These calculated values have been blurred a little, so none is exact.

The conduction band step from Zn0.75Mg0.25S0.0625Te0.9375 to InAs for the Zn0.75Mg0.25S0.0625Te0.9375–InAs heterointerface, strained to InAs (110) (remark: this method failed a lab check: barrier for electrons), according to approximate HSE06 + spin-orbit coupling, is about -1.36 eV.
Evaluating the conduction band step from LaLuO3 to KNbO3 for the LaLuO3–KNbO3 heterointerface, strained to SrZr0.75Hf0.25O3 (001) (remark: this method failed a lab check: barrier for electrons) with approximate dielectric-dependent hybrid + spin-orbit coupling gives about -3.79 eV.
The approximate HSE06 + spin-orbit coupling prediction for the conduction band step from In0.1875Al0.8125N to Al0.5625Ga0.4375N of the InAlN (18.75% In)–AlGaN (56.25% Al) heterointerface, strained to GaN (0001) is about 0.21 eV.
We consider the β-AlGaO3–β-Ga2O3 heterointerface, strained to β-Al0.25Ga1.75O3 (010), for which the approximate dielectric-dependent hybrid + spin-orbit coupling conduction band step from β-AlGaO3 to β-Ga2O3 is about -1.07 eV.
Method: approximate dielectric-dependent hybrid + spin-orbit coupling; property: conduction band step from BaHf0.5Ge0.5O3 to LaSc0.5Lu0.5O3; structure: the BaHf0.5Ge0.5O3–LaSc0.5Lu0.5O3 heterointerface, strained to LaSc0.5Lu0.5O3 (001) (remark: this method failed a lab check: barrier for electrons); value: about 0.97 eV.
For a system consisting of the ZnTe–CdSSe (56.25% Se) heterointerface, strained to ZnTe (001), the approximate HSE06 + spin-orbit coupling conduction band step from ZnTe to CdS0.4375Se0.5625 is -1.5 eV.
For In0.0625Al0.9375P0.4375Sb0.5625/InP on InP(001), the conduction band step from In0.0625Al0.9375P0.4375Sb0.5625 to InP expected from approximate HSE06 + spin-orbit coupling is -0.4 eV.
This section concerns the In0.25Al0.375Ga0.375P–AlGaP (6.25% Al) heterointerface, strained to GaP (001), whose conduction band step from In0.25Al0.375Ga0.375P to Al0.0625Ga0.9375P in approximate HSE06 + spin-orbit coupling is about 0.0 eV.
The conduction band step from Si0.5625Ge0.4375 to Ge0.9375Sn0.0625 for the SiGe (43.75% Ge)–GeSn (6.25% Sn) heterointerface, strained to Ge (001), according to approximate HSE06 + spin-orbit coupling, is about 0.38 eV.
For a system consisting of Ge/Si0.1875Ge0.8125 on Si0.5Ge0.5(001), the approximate HSE06 + spin-orbit coupling conduction band step from Ge to Si0.1875Ge0.8125 is 0.0 eV.
We consider the AlAsP (18.75% P)–In0.0625Al0.9375As0.5P0.5 heterointerface, strained to GaAs (001), for which the approximate HSE06 + spin-orbit coupling conduction band step from AlAs0.8125P0.1875 to In0.0625Al0.9375As0.5P0.5 is 0.0 eV.
For the conduction band step from GaAs to In0.3125Al0.6875As0.375P0.625 of the GaAs–In0.3125Al0.6875As0.375P0.625 heterointerface, strained to GaAs (110), approximate HSE06 + spin-orbit coupling yields -0.04 eV.
